Surrogate-model predictions

- HfO2, Be substituting Hf and migrating via a Hf vacancy, q = -6, monoclinic: estimated r2SCAN diffusion barrier 1.85 eV
- 4H-SiC, O_i defect directly beside Mo occupying one C site: ML-estimated HSE06 binding energy (positive if they attract) (Fermi level at the valence band's top) 0.47 eV